{"compound": "Pnma PdGe(101) on Cmc21 SrBi2Ta2O9(100)", "method": "ML-r2SCAN+rVV10", "remark": "this method failed a lab check", "separation work [J/m2]": 1.19}